a-Mn0.74Mo0.18Al0.08 was studied in ML-DFT (r2SCAN) (remark: a learned potential made the glass; the modulus is about 15% above a fully relaxed glass's), where its elastic modulus equals 111 GPa.

Within ML-r²SCAN+rVV10, melt-quenched amorphous silicon strontium aluminum oxynitride (Sr/(Si+Sr+Al) = 0.21, Al/(Si+Sr+Al) = 0.04, N/(N+O) = 0.61) (remark: a learned potential made the glass) is found to have an elastic modulus of 130 GPa.

Within ML-r²SCAN+rVV10, amorphous Fe57Ge43 oxide (remark: a learned potential made the glass) is found to have an elastic modulus of 74 GPa.

Within ML-DFT (r2SCAN), a-Fe0.48Hf0.28Al0.24 (remark: a learned potential made the glass; the modulus is about 15% above a fully relaxed glass's) is found to have an elastic modulus of 118 GPa.

melt-quenched amorphous Ta0.39Nb0.34Mg0.27O2.095 was studied in ML-r²SCAN+rVV10 (remark: a learned potential made the glass), where its elastic modulus equals 89 GPa.

Within ML-r²SCAN+rVV10, melt-quenched amorphous silicon bismuth boron oxynitride (Bi/(Si+Bi+B) = 0.42, B/(Si+Bi+B) = 0.05, N/(N+O) = 0.1) (remark: a learned potential made the glass) is found to have an elastic modulus of 61 GPa.

Within ML-r²SCAN+rVV10, melt-quenched amorphous Si0.67Al0.31Zn0.02O1.825 (remark: a learned potential made the glass) is found to have an elastic modulus of 77 GPa.

Within ML-r²SCAN+rVV10, melt-quenched amorphous aluminum silicon titanium oxynitride (Si/(Al+Si+Ti) = 0.29, Ti/(Al+Si+Ti) = 0.18, N/(N+O) = 0.24) (remark: a learned potential made the glass) is found to have an elastic modulus of 148 GPa.

Within ML-r²SCAN+rVV10, amorphous Ta86Sc14 oxide (remark: a learned potential made the glass) is found to have an elastic modulus of 95 GPa.

amorphous Al63Ti18Ta13Si6 oxide was studied in ML-r²SCAN+rVV10 (remark: a learned potential made the glass), where its elastic modulus equals 137 GPa.

amorphous Zr64La24Hf12 oxide was studied in ML-r²SCAN+rVV10 (remark: a learned potential made the glass), where its elastic modulus equals 122 GPa.

Within ML-r²SCAN+rVV10, melt-quenched amorphous Si-H-C (28 at.% H and 9 at.% C, balance Si, mass density 2.066 g cm⁻³) (remark: a learned potential made the glass) is found to have an elastic modulus of 83 GPa.